Estimated by a model fitted to DFT

[ML-estimated HSE06] 4H-SiC, F on C's site next to interstitial Be: binding energy with the Fermi level at the valence band's top = -2.07 eV